Properties predicted by machine learning for known or invented materials (not first-principles results):

* BaY2ReIrH12 (space group R3m, No. 160): ML-r²SCAN average electron effective mass 1.26 m₀
* RbInBr3 (rubidium indium bromide) (space group I4/mmm, No. 139): ML-r2SCAN+rVV10 average electron effective mass 0.44 m₀
* C16H15NO2S (space group P-1): ML-r2SCAN+rVV10, without spin-orbit coupling, over all directions average electron effective mass 6.9 m₀
* GeSiON2 (space group P21, No. 4): ML-r²SCAN average electron effective mass 0.43 m₀
* CuInGeS4 (space group I-4, No. 82): ML-r2SCAN+rVV10 average electron effective mass 0.255 m₀
* SrCaAgF5 (space group P4/mmm): ML-r2SCAN+U average electron effective mass 0.63 m₀
* RbOsO3N (space group Pnma, No. 62): ML-r²SCAN average electron effective mass 3.6 m₀
* Ca4GeN4 (space group C2/m, No. 12): ML-r²SCAN average electron effective mass 0.35 m₀